# ML estimates for real and hypothetical materials

Formula & Method & Remark & Interface separation energy [J/m2] \\
\hline
monoclinic Nb₂O₅(111)/cubic CaS(100) stack & ML-r2SCAN+rVV10 & this method failed a lab check & 0.70 \\